Rough figures, taken from calculations and perturbed at random

alpha-Al2O3 (R-3c), Ca on Al's site next to interstitial Cu by approximate DFT-HSE06 (remark: the host may rearrange around Ca_Al–Cu_i(-2); the host may rearrange around Cu_i(-1)) → binding energy Eb for Fermi level at the conduction band minimum (> 0 is attractive) 0.44 eV
AlN, defect pair of a N self-interstitial and S on the N site (N_i–S_N) by approximate DFT-HSE06 → (0/+) thermodynamic transition level above the valence band edge 1.86 eV
ZrHfO4 (Pc), defect pair of Y on the Zr site and N on the O site (Y_Zr–N_O), modeled as an ordered alloy by approximate DFT-HSE06 (remark: the host may rearrange around N_O–Y_Zr(+6); N_O–Y_Zr(+6) may not be converged; the host may rearrange around N_O–Y_Zr(+4); N_O–Y_Zr(+4) may not be converged) → (4+/6+) thermodynamic transition level above the valence band edge 0.66 eV
GaN, defect pair of Cd on the Ga site and Ca on the Ga site (Cd_Ga–Ca_Ga) by approximate DFT-HSE06 → binding energy Eb for neutral pair from neutral constituents (> 0 is attractive) -0.17 eV